Output of a DFT surrogate for real and hypothetical materials (not simulated directly).

Task: estimate the ML model of a dielectric-dependent hybrid+SOC result for the junction between LaGaO3 and YAlO3, coherently strained to (001)-oriented SrTiO3 (remark: this method failed a lab check).
Answer: valence band offset Ev(LaGaO3) − Ev(YAlO3) 0.12 eV

Task: estimate the ML model of a dielectric-dependent hybrid+SOC result for β-Al0.5In0.25Ga1.25O3/β-In0.5Ga1.5O3 on β-Ga2O3(001) (remark: this method failed a lab check).
Answer: valence band offset Ev(β-Al0.5In0.25Ga1.25O3) − Ev(β-In0.5Ga1.5O3) -0.06 eV

Q: What does an ML model of a dielectric-dependent hybrid+SOC give for the junction between La0.5Bi0.5Al0.5Sc0.5O3 and Ba0.5Pb0.5Sn0.25Ti0.75O3, coherently strained to (001)-oriented NaTaO3 (remark: this method failed a lab check)?
A: The valence band offset Ev(La0.5Bi0.5Al0.5Sc0.5O3) − Ev(Ba0.5Pb0.5Sn0.25Ti0.75O3) is -0.01 eV.

Task: estimate the ML model of a dielectric-dependent hybrid+SOC result for the junction between PbTiO3 and AgNbO3, coherently strained to (001)-oriented SrSnO3 (remark: this method failed a lab check).
Answer: valence band offset Ev(PbTiO3) − Ev(AgNbO3) 0.28 eV

Q: What does an ML model of a dielectric-dependent hybrid+SOC give for the junction between β-Al0.5In0.25Ga1.25O3 and β-Ga1.5Al0.5O3, coherently strained to (010)-oriented β-AlGaO3 (remark: this method failed a lab check)?
A: The valence band offset Ev(β-Al0.5In0.25Ga1.25O3) − Ev(β-Al0.5Ga1.5O3) is 0.08 eV.

Q: What does an ML model of a dielectric-dependent hybrid+SOC give for the junction between AgSb0.25Ta0.75O3 and PbZrO3, coherently strained to (001)-oriented LaScO3 (remark: this method failed a lab check)?
A: The valence band offset Ev(AgTa0.75Sb0.25O3) − Ev(PbZrO3) is -0.45 eV.

Q: What does an ML model of a dielectric-dependent hybrid+SOC give for the junction between β-Al0.75In0.5Ga0.75O3 and β-AlGaO3, coherently strained to (010)-oriented β-Ga2O3 (remark: this method failed a lab check)?
A: The valence band offset Ev(β-Al0.75In0.5Ga0.75O3) − Ev(β-AlGaO3) is 0.05 eV.

Task: estimate the ML model of a dielectric-dependent hybrid+SOC result for the junction between PbTiO3 and Na0.5K0.5SbO3, coherently strained to (001)-oriented GdScO3 (remark: this method failed a lab check).
Answer: valence band offset Ev(PbTiO3) − Ev(K0.5Na0.5SbO3) 1.66 eV

Task: estimate the ML model of a dielectric-dependent hybrid+SOC result for the junction between β-Al0.5In0.25Ga1.25O3 and β-Al1.25In0.25Ga0.5O3, coherently strained to (001)-oriented β-Al0.5In0.5GaO3 (remark: this method failed a lab check).
Answer: valence band offset Ev(β-Al0.5In0.25Ga1.25O3) − Ev(β-Al1.25In0.25Ga0.5O3) 0.30 eV

Task: estimate the ML model of a dielectric-dependent hybrid+SOC result for the junction between Sr0.5Ba0.5ZrO3 and Ba0.5Sr0.5Zr0.25Hf0.75O3, coherently strained to (001)-oriented LaInO3 (remark: this method failed a lab check).
Answer: valence band offset Ev(Ba0.5Sr0.5ZrO3) − Ev(Ba0.5Sr0.5Zr0.25Hf0.75O3) 0.01 eV

Task: estimate the ML model of a dielectric-dependent hybrid+SOC result for the junction between β-Al1.5In0.25Ga0.25O3 and β-AlGa0.75In0.25O3, coherently strained to (−201)-oriented β-In1.5Ga0.5O3 (remark: this method failed a lab check).
Answer: valence band offset Ev(β-Al1.5In0.25Ga0.25O3) − Ev(β-AlIn0.25Ga0.75O3) -0.12 eV

Task: estimate the ML model of a dielectric-dependent hybrid+SOC result for the junction between Ba0.5Sr0.5Zr0.75Ti0.25O3 and BaTiO3, coherently strained to (001)-oriented BaSnO3 (remark: this method failed a lab check).
Answer: valence band offset Ev(Ba0.5Sr0.5Zr0.75Ti0.25O3) − Ev(BaTiO3) -0.58 eV

Task: estimate the ML model of a dielectric-dependent hybrid+SOC result for the junction between PbTiO3 and Sr0.5Ba0.5TiO3, coherently strained to (001)-oriented SrTiO3 (remark: this method failed a lab check).
Answer: valence band offset Ev(PbTiO3) − Ev(Ba0.5Sr0.5TiO3) 0.89 eV

Task: estimate the ML model of a dielectric-dependent hybrid+SOC result for the junction between KNb0.25Ta0.75O3 and KSb0.75Ta0.25O3, coherently strained to (001)-oriented K0.5Na0.5Ta0.5Nb0.5O3 (remark: this method failed a lab check).
Answer: valence band offset Ev(KTa0.75Nb0.25O3) − Ev(KTa0.25Sb0.75O3) 0.35 eV

Task: estimate the ML model of a dielectric-dependent hybrid+SOC result for AgNb0.5Sb0.5O3/Ba0.5Sr0.5Zr0.25Ti0.75O3 on GdScO3(001) (remark: this method failed a lab check).
Answer: valence band offset Ev(AgNb0.5Sb0.5O3) − Ev(Ba0.5Sr0.5Zr0.25Ti0.75O3) 0.35 eV

Q: What does an ML model of a dielectric-dependent hybrid+SOC give for the junction between PbTiO3 and AgTaO3, coherently strained to (001)-oriented K0.5Ag0.5Ta0.75Sb0.25O3 (remark: this method failed a lab check)?
A: The valence band offset Ev(PbTiO3) − Ev(AgTaO3) is 0.53 eV.

Q: What does an ML model of a dielectric-dependent hybrid+SOC give for the junction between Bi0.5La0.5InO3 and PbHfO3, coherently strained to (001)-oriented KNbO3 (remark: this method failed a lab check)?
A: The valence band offset Ev(La0.5Bi0.5InO3) − Ev(PbHfO3) is 0.06 eV.

Task: estimate the ML model of a dielectric-dependent hybrid+SOC result for the junction between β-AlGa0.75In0.25O3 and β-In0.5Al1.5O3, coherently strained to (010)-oriented β-Ga2O3 (remark: this method failed a lab check).
Answer: valence band offset Ev(β-AlIn0.25Ga0.75O3) − Ev(β-Al1.5In0.5O3) 0.15 eV

Task: estimate the ML model of a dielectric-dependent hybrid+SOC result for the junction between PbHfO3 and Sr0.5Ba0.5HfO3, coherently strained to (001)-oriented Ba0.5Sr0.5HfO3 (remark: this method failed a lab check).
Answer: valence band offset Ev(PbHfO3) − Ev(Ba0.5Sr0.5HfO3) 1.15 eV

Task: estimate the ML model of a dielectric-dependent hybrid+SOC result for the junction between β-Ga1.75In0.25O3 and β-AlGa0.75In0.25O3, coherently strained to (−201)-oriented β-Al1.5In0.5O3 (remark: this method failed a lab check).
Answer: valence band offset Ev(β-In0.25Ga1.75O3) − Ev(β-AlIn0.25Ga0.75O3) 0.20 eV

Task: estimate the ML model of a dielectric-dependent hybrid+SOC result for β-Al0.75Ga1.25O3/β-Al1.5Ga0.5O3 on β-Al0.25Ga1.75O3(001) (remark: this method failed a lab check).
Answer: valence band offset Ev(β-Al0.75Ga1.25O3) − Ev(β-Al1.5Ga0.5O3) 0.23 eV

Task: estimate the ML model of a dielectric-dependent hybrid+SOC result for the junction between AgTaO3 and Na0.5K0.5SbO3, coherently strained to (001)-oriented KTaO3 (remark: this method failed a lab check).
Answer: valence band offset Ev(AgTaO3) − Ev(K0.5Na0.5SbO3) 0.89 eV

Q: What does an ML model of a dielectric-dependent hybrid+SOC give for the junction between KNbO3 and BaSnO3, coherently strained to (001)-oriented GdScO3 (remark: this method failed a lab check)?
A: The valence band offset Ev(KNbO3) − Ev(BaSnO3) is 0.56 eV.

Task: estimate the ML model of a dielectric-dependent hybrid+SOC result for the junction between β-In0.5Al0.5GaO3 and β-Ga1.25Al0.75O3, coherently strained to (010)-oriented β-Al0.5In0.5GaO3 (remark: this method failed a lab check).
Answer: valence band offset Ev(β-Al0.5In0.5GaO3) − Ev(β-Al0.75Ga1.25O3) 0.13 eV

Q: What does an ML model of a dielectric-dependent hybrid+SOC give for LaAl0.5In0.5O3/AgNbO3 on KTaO3(001) (remark: this method failed a lab check)?
A: The valence band offset Ev(LaAl0.5In0.5O3) − Ev(AgNbO3) is -0.92 eV.

Task: estimate the ML model of a dielectric-dependent hybrid+SOC result for KTaO3/Ba0.5Pb0.5Sn0.25Ti0.75O3 on SrTiO3(001) (remark: this method failed a lab check).
Answer: valence band offset Ev(KTaO3) − Ev(Ba0.5Pb0.5Sn0.25Ti0.75O3) -1.00 eV

Q: What does an ML model of a dielectric-dependent hybrid+SOC give for the junction between PbTiO3 and Bi0.5Y0.5ScO3, coherently strained to (001)-oriented KSbO3 (remark: this method failed a lab check)?
A: The valence band offset Ev(PbTiO3) − Ev(Y0.5Bi0.5ScO3) is 0.15 eV.

Task: estimate the ML model of a dielectric-dependent hybrid+SOC result for β-AlIn0.5Ga0.5O3/β-AlGaO3 on β-Al0.5Ga1.5O3(001) (remark: this method failed a lab check).
Answer: valence band offset Ev(β-AlIn0.5Ga0.5O3) − Ev(β-AlGaO3) 0.25 eV

Q: What does an ML model of a dielectric-dependent hybrid+SOC give for the junction between Pb0.5Sr0.5TiO3 and LaY0.5Al0.5O3, coherently strained to (001)-oriented SrSnO3 (remark: this method failed a lab check)?
A: The valence band offset Ev(Sr0.5Pb0.5TiO3) − Ev(LaAl0.5Y0.5O3) is 1.02 eV.

Task: estimate the ML model of a dielectric-dependent hybrid+SOC result for the junction between PbTi0.25Hf0.75O3 and Pb0.5Sr0.5SnO3, coherently strained to (001)-oriented PbSn0.5Ti0.5O3 (remark: this method failed a lab check).
Answer: valence band offset Ev(PbHf0.75Ti0.25O3) − Ev(Sr0.5Pb0.5SnO3) 0.38 eV

Task: estimate the ML model of a dielectric-dependent hybrid+SOC result for La0.5Y0.5Al0.25Sc0.75O3/BiAl0.25Y0.75O3 on La0.5Bi0.5InO3(001) (remark: this method failed a lab check).
Answer: valence band offset Ev(La0.5Y0.5Al0.25Sc0.75O3) − Ev(BiAl0.25Y0.75O3) -0.82 eV

Task: estimate the ML model of a dielectric-dependent hybrid+SOC result for the junction between β-AlGa0.75In0.25O3 and β-Ga0.5Al1.5O3, coherently strained to (−201)-oriented β-Al0.5In0.25Ga1.25O3 (remark: this method failed a lab check).
Answer: valence band offset Ev(β-AlIn0.25Ga0.75O3) − Ev(β-Al1.5Ga0.5O3) 0.31 eV